Approximate values: calculated results with some random noise added.

Density functional theory with approximate DFT-HSE06 puts the metastable transition level above valence band (-6/-7) for W on Hf's site next to a vacancy of Zr in HfZrO4 (Pc, an ordered alloy) (remark: some electrons of W_Hf–v_Zr(-7) may be the host's own; W_Hf–v_Zr(-7) may not be converged; a level of W_Hf–v_Zr may be missing) at about 4.86 eV.
In the case of a vacancy of Ti next to interstitial H in anatase TiO2 (I41/amd), the metastable transition level above valence band (-1/-2) from approximate DFT-r2SCAN is 1.22 eV.
The approximate DFT-HSE06 metastable transition level above valence band (+4/+3) for a N_O center in monoclinic Ga2O3 is about 1.04 eV.
The table lists the approximate DFT-r2SCAN metastable transition level above valence band (0/-1) for the Na_Mg-H_i associate in periclase (MgO) as about 5.32 eV.
With the approximate DFT-r2SCAN functional, the metastable transition level above valence band (+3/+2) for the Cl_O-Sc_Zr associate in monoclinic ZrO2 (P21/c) works out to about -0.5 eV.
For the metastable transition level above valence band (0/-1) of Ga on Hf's site next to La on Hf's site in HfZrO4 (Pc, an ordered alloy) (remark: the host may rearrange around Ga_Hf–La_Hf(0)), approximate DFT-HSE06 yields 1.7 eV.
Approximate DFT-r2SCAN metastable transition level above valence band (+4/+3) for the N_i-N_i associate in monoclinic HfO2: 0.64 eV.
If you need the metastable transition level above valence band (+7/+6) for the C_O-Si_In associate in bixbyite In2O3 (remark: the host may rearrange around C_O–Si_In(+7); C_O–Si_In(+7) may not be converged), approximate DFT-r2SCAN gives about -0.13 eV.
The approximate DFT-HSE06 functional places the metastable transition level above valence band (+1/0) for the F_O-N_O associate in monoclinic HfO2 at about 1.52 eV.
